Surrogate-model predictions

trigonal Co2AlSi2(0001) deposited on hexagonal MoC(10-10)
functional: ML-estimated r2SCAN+rVV10
work of separation: 3.52 J/m²

rhombohedral PtTe(0001) deposited on trigonal CaCd2As2(0001)
functional: ML-estimated r2SCAN+rVV10
remark: this method failed a lab check: work of separation
work of separation: 0.56 J/m²

tetragonal RuO2(101) deposited on hexagonal SrAgP(10-10)
functional: ML-estimated r2SCAN+rVV10
remark: this method failed a lab check: work of separation
work of separation: 0.84 J/m²

Pnma Pd3B(001) on P-3m1 Ti2O(01-11)
functional: ML-estimated r2SCAN+rVV10
work of separation: 3.38 J/m²

cubic HoRh(100) deposited on tetragonal HfSiO4(101)
functional: ML-estimated r2SCAN+rVV10
remark: this method failed a lab check: work of separation
work of separation: 2.14 J/m²

B-terminated CuAl2-structured Mo2B(001) covered by Ir(111)
functional: ML-estimated r2SCAN+rVV10
remark: this method has passed no lab check, and failed one on pairs that react
work of separation: 4.8 J/m²

cubic CoGa(111) deposited on cubic NdCd(100)
functional: ML-estimated r2SCAN+rVV10
work of separation: 3.75 J/m²

tetragonal Ni2B(101) deposited on cubic SiC2N4(110)
functional: ML-estimated r2SCAN+rVV10
remark: this method failed a lab check: work of separation
work of separation: 0.62 J/m²